Source of all values: a machine-learned model estimating the named method's output, not calculations or measurements. Some random noise has been added.

Density functional theory with ML-DFT-HSE06 puts the binding energy (positive if they attract) (between neutral defects) for Ge on Si's site next to interstitial H in α-quartz SiO2 (P3221) at 1.1 eV.
Within ML-DFT-r2SCAN, the segregation energy (best interface site versus semiconductor bulk, negative values favour pile-up) for S on the Si sublattice located at the Si(111)/Ir2Si boundary (remark: an idealized interface) comes to -2.12 eV.
The ML-DFT-HSE06 prediction for the association energy (> 0 is attractive) for neutral pair from neutral constituents of a sulfur–silver defect pair (S_{Se}–Ag_{Zn}) in zinc(II) selenide is about 0.2 eV.
The ML-r²SCAN+rVV10 prediction for the relaxed work of separation (cost per unit area of detaching the film, with the impurity on the more favourable face) of a film of Rh(111) on BeAl2O4(100) with B at 0.40 monolayer coverage at the interface (remark: this method failed a lab check: a work of adhesion's change between two substrates) is about 2.26 J m⁻².
Estimated dopant segregation energy (positive if the dopant prefers the semiconductor interior to every interface site) for a single Al interstitial at the junction of amorphous Hf0.6Mg0.4O1.6 and Si(100) (remark: an idealized interface; a learned potential made the glass) (ML-DFT-r2SCAN): -1.9 eV.
As for a vacancy of Ge next to Bi on Si's site in zinc-blende SiGe (F-43m, an ordered alloy), the binding energy of the complex (neutral pair from neutral constituents, positive if bound) with ML-DFT-HSE06 comes out at 2.0 eV.
When a cluster of three Sb and one Mg substituted next to a vacancy in diamond cubic Si (Fd-3m) (remark: all defects neutral) is treated with ML-DFT-HSE06, the total binding energy is 7.1 eV.
In this work, the dopant segregation energy for the Ni3Si (Cu3Au type)/SiGe(100) interface with the Te-on-Si substitution (remark: an idealized interface) at the ML-DFT-r2SCAN level is -1.7 eV.
When the Sb-S pair (Sb(Se)–S(i)) in 2H-tungsten diselenide is treated with ML-DFT-HSE06, the binding energy of the complex (isolated defects minus complex) for neutral defects is 0.16 eV.
Applied to the Ni(111)/baddeleyite-structured ZrO2(001) boundary decorated with O impurities at 7.5e14 cm⁻² (remark: this method failed a lab check: a work of adhesion's change between two substrates), ML-r²SCAN+rVV10 gives the interfacial work of separation (both surfaces relaxed, impurity retained by the one that binds it more strongly) as 1.20 J m⁻².
